{"formula": "MgZrTiZnBi4O12", "sg": "C2", "xc": "ML-r²SCAN", "highest polar LO phonon frequency [cm⁻¹]": 746}
{"formula": "RuMnTaO6", "sg": "P312, no. 149", "xc": "ML-r2SCAN+U", "ab-plane effective electron mass [m0]": 2.02}
{"formula": "Cu4VBa2O8", "sg": "Cmmm, no. 65", "xc": "ML-r²SCAN", "transverse speed of sound [km s⁻¹]": 2.74}
{"formula": "AlSb3O6(PO4)2", "sg": "R-3m", "xc": "ML-r2SCAN+rVV10", "E_coh [eV per atom]": 5.00}
{"formula": "C24H26As4", "sg": "P-1, no. 2", "xc": "ML-r2SCAN+SOC", "spin splitting of the valence band [meV]": 0.00}
{"formula": "LiNa2AsS4", "sg": "I-42m, no. 121", "xc": "ML-r²SCAN", "r²SCAN energy gap without spin-orbit interaction [eV]": 2.07}
{"formula": "Au2Fe", "sg": "P4/mmm, no. 123", "xc": "ML-r²SCAN", "vibrational contribution to the free energy at 100 K [meV/atom]": 12.2}
{"formula": "Ti5ZnPt3", "sg": "P63/mcm", "xc": "ML-r²SCAN", "largest intraband plasma frequency [eV]": 2.78}